Estimated by a model fitted to DFT

α-quartz SiO2 (P3221), 1NN complex of the V_O defect with the As-on-O substitution by ML-predicted HSE06 (remark: shallow levels aren't counted) → E(+3/+2) − E_VBM 0.44 eV